Rough figures, taken from calculations and perturbed at random

approximate HSE06 gives a vacancy of Ge next to interstitial H in alpha-quartz GeO2 in P3121 (remark: v_Ge–H_i(-3) may not be converged; v_Ge–H_i can rearrange into a lower defect) a (-/3-) transition level below the conduction band of 1.41 eV.
approximate HSE06 predicts that La on Zr's site next to Si on Hf's site in HfZrO4 in Pc (an ordered alloy) (remark: the host may rearrange around La_Zr–Si_Hf(+1)) has a (+/0) donor level below the conduction band of 4.77 eV.
approximate HSE06 gives a Si atom occupying an Al lattice site next to a C atom occupying an O lattice site (Si_Al–C_O) in alpha-Al2O3 in R-3c, No. 167 a (-/3-) transition level below the conduction band of 0.46 eV.
approximate HSE06 gives a Ti atom occupying a Si lattice site next to a Cl atom occupying a C lattice site (Ti_Si–Cl_C) in 4H-SiC a (+/0) donor level below the conduction band of 0.55 eV.
approximate HSE06 predicts that antisite Zn on the Ga sublattice next to a Li atom occupying a Zn lattice site (Zn_Ga–Li_Zn) in monoclinic InGaZnO4 in P2/m, No. 10 (ordered alloy structure) has a (-/2-) double acceptor level below the conduction band of 1.81 eV.
approximate HSE06 gives a H interstitial defect next to P at a substitutional site (H_i–P_Si) in c-Si a (2+/0) transition level below the conduction band of 1.52 eV.
approximate HSE06 predicts that a H interstitial defect next to Al at a substitutional site (H_i–Al_C) in cubic diamond (C) has a (0/-) acceptor level below the conduction band of 0.96 eV.
approximate HSE06 gives a H interstitial defect (H_i) in wurtzite GaN a (+/-) transition level below the conduction band of 0 eV.